These calculated values have been blurred a little, so none is exact.

For reference, the approximate r2SCAN transition level ε(−1/−2) measured from the VBM for a Zr dopant on an Y site complexed with the H interstitial (Zr$_{Y}$–H$_{i}$) in cubic O$_{3}$Y$_{2}$ is about 4.97 eV.
The transition level ε(+1/−1) measured from the VBM obtained with approximate r2SCAN for the F interstitial (F$_{i}$) in 4H-CSi (P6$_{3}$mc) is 0.53 eV.
When an Al dopant on a Ga site complexed with a vacancy on the Ga sublattice (Al$_{Ga}$–V$_{Ga}$) in monoclinic Ga$_{2}$O$_{3}$ (remark: the host may rearrange around Al_Ga–v_Ga(-2); Al_Ga–v_Ga can rearrange into a lower defect) is treated with approximate HSE06, the transition level ε(−1/−2) measured from the VBM is 2.24 eV.
Based on approximate r2SCAN, the transition level ε(+4/+3) measured from the VBM for a N dopant on an O site complexed with a N dopant on an O site (N$_{O}$–N$_{O}$) in ferroelectric orthorhombic HfO$_{2}$ (remark: N_O–N_O(+4) may not be converged) is estimated at 0.39 eV.
